Surrogate-model predictions

Crystal & Theory & Remark & Separation work [J/m²] \\
\hline
Cmcm ZrSi2(001) grown on Fm-3m YB12(110) & surrogate r2SCAN+rVV10 & - & 2.97 \\
P-6m2 MoP(10-11) grown on Fm-3m K2SiF6(111) & surrogate r2SCAN+rVV10 & this method failed a lab check: work of separation & 0.34 \\
Fd-3m TiW(110) [bcc (110)] grown on Fd-3m C(111) & surrogate r2SCAN+rVV10 & this method failed a lab check: work of separation & 6.67 \\
P2_1/m Ir4Si5(001) grown on P6_3/mmc Zr(10-11) & surrogate r2SCAN+rVV10 & - & 4.11 \\
Fd-3m HfMo2(111) grown on P-3m1 Ge2As2Te5(0001) & surrogate r2SCAN+rVV10 & this method failed a lab check: work of separation & 3.33 \\
Pm-3m LuMg(110) grown on P4_2/mnm MgH2(100) & surrogate r2SCAN+rVV10 & this method failed a lab check: work of separation & 1.71 \\
Pnnm CrB4(101) grown on Pm-3m LaMg(110) & surrogate r2SCAN+rVV10 & - & 3.06 \\
P-3m1 CaI2(0001) on R-3m Sr2NBr(0001) & surrogate r2SCAN+rVV10 & - & 0.17 \\
Fm-3m Co2MnGe(110) grown on I-42d AgGaS2(101) & surrogate r2SCAN+rVV10 & this method failed a lab check: work of separation & 1.68 \\
Pm-3m FeNi3(110) grown on I4/mmm Y2BiO2(101) & surrogate r2SCAN+rVV10 & - & 1.74 \\
Pm-3m NbIr3(110) grown on Fd-3m LaRh2(110) & surrogate r2SCAN+rVV10 & - & 4.99 \\
Fd-3m SrPd2(100) grown on P6_3/mmc Nb2GaC(0001) & surrogate r2SCAN+rVV10 & - & 3.47 \\
P6_222 NbSi2(10-10) grown on I4/m Zr5Te4(100) & surrogate r2SCAN+rVV10 & - & 1.25 \\
I4/mmm Pt2Si(112) grown on P4mm BaTiO3(100) & surrogate r2SCAN+rVV10 & this method failed a lab check: work of separation & 1.31 \\
Im-3m Li(111) grown on P4_2/mnm MoO2(100) & surrogate r2SCAN+rVV10 & - & 2.48 \\
P63/mmc Zn(0001) on Pm-3n Nb3Pt(111) & surrogate r2SCAN+rVV10 & - & 3.31 \\
Pm-3m Cu3Au(110) grown on Pm-3n Mo3Si(100) & surrogate r2SCAN+rVV10 & - & 3.74 \\
P4_2/mnm IrO2(101) grown on Cmcm VB(010) & surrogate r2SCAN+rVV10 & - & 5.22 \\
P2_1/m Pt6Si5(001) grown on P6_3/mmc Hf(0001) & surrogate r2SCAN+rVV10 & - & 4.34 \\
P-3m1 Ti2O(01-11) grown on P4_2/mnm FeF2(101) & surrogate r2SCAN+rVV10 & this method failed a lab check: work of separation & 2.24 \\
R-3m RbDyS2(0001) on I4/mmm Bi2O2Se(112) & surrogate r2SCAN+rVV10 & - & 0.42 \\
I-4 ZnGa2Te4(001) grown on I-42d CuAlTe2(001) & surrogate r2SCAN+rVV10 & - & 0.82 \\
Pm-3m PaIr3(100) grown on P2_13 PtAl(110) & surrogate r2SCAN+rVV10 & - & 3.98 \\
R-3m Sb(0001) grown on P6_3/mmc Ru2B3(10-10) & surrogate r2SCAN+rVV10 & - & 1.36 \\
Fd-3m C(100) grown on P4/nmm LaOF(001) & surrogate r2SCAN+rVV10 & - & 1.33 \\
Fm-3m Rb2TeCl6(111) grown on R-3m Sb2Te2Se(0001) & surrogate r2SCAN+rVV10 & - & 0.23 \\
Pm-3m TiRe(100) on P-3m1 PtSe2(0001) & surrogate r2SCAN+rVV10 & - & 2.57 \\
I4_1/a CaWO4(112) grown on C222_1 Y3TaO7(110) & surrogate r2SCAN+rVV10 & - & 2.13 \\
Im-3m Cr(110) grown on R-3m TlBiS2(0001) & surrogate r2SCAN+rVV10 & this method failed a lab check: work of separation & 0.56 \\
Pa-3 PtAs2(110) grown on Fddd Sc2Te3(001) & surrogate r2SCAN+rVV10 & - & 1.08 \\
C2/m TaAs2(10-1) grown on Fd-3m LaMg2(100) & surrogate r2SCAN+rVV10 & - & 2.34 \\
Fm-3m Au(111) grown on I-42m Zr3GeO8(101) & surrogate r2SCAN+rVV10 & this method failed a lab check: work of separation & 0.95 \\